These calculated values have been blurred a little, so none is exact

Calculations on lutetium substituting for hafnium in monoclinic HfO2 with approximate HSE06 yield a ε(+1/0) above the valence band maximum of 0.11 eV.